A fitted model's guesses (not simulated directly).

With ML-HSE06, we obtain for a P vacancy (VP) in gallium(III) phosphide (C2/m, monoclinic) (remark: further charges may be stable) a (+/0) thermodynamic transition level above the valence band edge of 0.96 eV.
With ML-HSE06, we obtain for N on S's site in Sc11S15N (P1) (remark: further charges may be stable) a (+/0) thermodynamic transition level above the valence band edge of 0.19 eV.
With ML-HSE06, we obtain for Al replacing Sn (AlSn) in Ca2TiSnSi2O10 (P-1, triclinic) (remark: further charges may be stable) a (+/0) thermodynamic transition level above the valence band edge of 1.05 eV.
Calculations on Zn replacing Li (ZnLi) in LiNbIrAl (F-43m, cubic) with ML-r2SCAN with HSE06 band edges (remark: further charges may be stable) yield a (+/0) thermodynamic transition level above the valence band edge of 0.97 eV.
With ML-r2SCAN with HSE06 band edges, we obtain for an interstitial H atom (H_i) in rhodium trifluoride (R-3c, rhombohedral) (remark: further charges may be stable) a (+/0) thermodynamic transition level above the valence band edge of 2.20 eV.
With ML-r2SCAN with HSE06 band edges, we obtain for Ba on the Ca site (BaCa) in ordered Ba0.5Ca0.5S (Pmmn, orthorhombic) (remark: further charges may be stable) a (+/0) thermodynamic transition level above the valence band edge of 0.01 eV.
With ML-r2SCAN with HSE06 band edges, we obtain for antisite C on the Mn sublattice in Mn2GaPC4 (I-4, No. 82) (remark: further charges may be stable) a (+/0) thermodynamic transition level above the valence band edge of 0.69 eV.
Calculations on Zn on O's site in NaAuO2 (R-3m) with ML-r2SCAN with HSE06 band edges (remark: further charges may be stable) yield a (+/0) thermodynamic transition level above the valence band edge of 1.42 eV.
With ML-HSE06, we obtain for an As interstitial (As_i) in ordered Ga0.875Al0.125As (F-43m, cubic) (remark: further charges may be stable) a (+/0) thermodynamic transition level above the valence band edge of 0.62 eV.
Calculations on a S interstitial (S_i) in AgAuTeS3 (P21/c, monoclinic) with ML-r2SCAN+rVV10 with HSE06 band edges (remark: further charges may be stable) yield a (+/0) thermodynamic transition level above the valence band edge of 0.40 eV.
Calculations on a N vacancy (VN) in MgPNS2 (I-4, tetragonal) with ML-DD-RSH-CAM (remark: further charges may be stable) yield a (+/0) thermodynamic transition level above the valence band edge of 2.60 eV.
Calculations on C vacancy in SrIn2C2 (P63/mmc) with ML-r2SCAN+rVV10 with HSE06 band edges (remark: further charges may be stable) yield a (+/0) thermodynamic transition level above the valence band edge of 0.71 eV.
With ML-r2SCAN+rVV10 with HSE06 band edges, we obtain for an interstitial H atom (H_i) in molybdenum sulfide selenide (P-6m2, hexagonal) (remark: further charges may be stable) a (+/0) thermodynamic transition level above the valence band edge of 0.94 eV.
With ML-HSE06, we obtain for C replacing O (CO) in La2CuIrO6 (Pm, monoclinic) (remark: further charges may be stable) a (+/0) thermodynamic transition level above the valence band edge of 0.66 eV.
Calculations on an interstitial H atom (H_i) in Y2Mo4O15 (P21/c, monoclinic) with ML-HSE06 (remark: further charges may be stable) yield a (+/0) thermodynamic transition level above the valence band edge of 3.65 eV.
Calculations on O vacancy in Co2ReO4 (P-1) with ML-HSE06 (remark: further charges may be stable) yield a (+/0) thermodynamic transition level above the valence band edge of 0.55 eV.